Machine-learning estimates, not calculations

| Crystal | Symmetry | Case | Method | Result |
|---|---|---|---|---|
| 3C-silicon carbide | F-43m | nickel on the silicon site neighboring boron on the silicon site | estimated HSE06 | binding energy (positive if they attract) (B_Si(0) + Ni_Si(0) → B_Si–Ni_Si(0)) 0.53 eV |
| wurtzite GaN | P63mc | W on Ga's site next to interstitial Cu | estimated HSE06 | binding energy (positive if they attract) (W_Ga(+3) + Cu_i(+1) → W_Ga–Cu_i(+4)) -1.07 eV |
| ordered Hf0.5Zr0.5O2 | Pc | interstitial hafnium neighboring sodium on the zirconium site, ordered mixed crystal | ML-estimated HSE06 | binding energy (positive if they attract) (Na_Zr(-3) + Hf_i(+2) → Na_Zr–Hf_i(-1)) 1.82 eV |
| ZB indium phosphide | - | tellurium on the phosphorus site neighboring silicon on the phosphorus site | surrogate HSE06 | binding energy (positive if they attract) (between neutral defects) 1.61 eV |
| α-quartz SiO2 | P3221 | vacancy of Si next to interstitial H | estimated HSE06 | binding energy (positive if they attract) (v_Si(-3) + H_i(+1) → v_Si–H_i(-2)) 5.19 eV |
| diamond cubic Si | Fd-3m | In on Si's site next to interstitial vanadium (V, which isn't a vacancy) | estimated HSE06 | binding energy (positive if they attract) (between neutral defects) 1.54 eV |
| bixbyite indium oxide | Ia-3 | antimony on the indium site neighboring gallium on the indium site | ML-estimated HSE06 | binding energy (positive if they attract) (Ga_In(0) + Sb_In(+2) → Ga_In–Sb_In(+2)) 0.07 eV |
| InGaZnO4 | P2/m | Mn on Zn's site next to P on Zn's site, an ordered alloy | ML-predicted HSE06 | binding energy (positive if they attract) (Mn_Zn(+1) + P_Zn(+3) → Mn_Zn–P_Zn(+4)) -0.59 eV |
| α-Al2O3 | R-3c | interstitial Cu next to interstitial F | ML-predicted HSE06 | binding energy (positive if they attract) (Cu_i(+2) + F_i(0) → Cu_i–F_i(+2)) 0.78 eV |
| monoclinic HfO2 | P21/c | Sc on Hf's site next to interstitial Na | ML-HSE06 | binding energy (positive if they attract) (Sc_Hf(-1) + Na_i(0) → Sc_Hf–Na_i(-1)) 0.35 eV |
| wurtzite ZnO | P63mc | Se on O's site next to interstitial H | ML-estimated HSE06 | binding energy (positive if they attract) (between neutral defects) 0.09 eV |
| β-gallium oxide | - | interstitial gallium neighboring nickel on the gallium site | surrogate HSE06 | binding energy (positive if they attract) (Ni_Ga(-1) + Ga_i(+1) → Ni_Ga–Ga_i(0)) 1.04 eV |